The ML-estimated coefficient of thermal conductivity of SbBiSe2O is 0.495 W/(m K) at ambient temperature.